amorphous scandium hafnium oxide (Hf/(Sc+Hf) = 0.4) by ML-r²SCAN+rVV10 (remark: a learned potential made the glass) => mean bond length 2.106 Å